Compound  Functional  Result
Pb3O4 (100) (Pbam)/CsICl2 (12-32) (R-3m) interface  ML-r2SCAN+rVV10 with HSE06 band edges  VBM of the film relative to the substrate 0.32 eV
amorphous Si22.8Ti11.2O62N4  an ML model of a learned potential  density 2.67 g/cm3